# ML estimates for known or invented materials (not simulated directly)

Ba₂SrCaS₄ (No. 194) by ML-r2SCAN+rVV10 => hole effective mass 0.97 m_0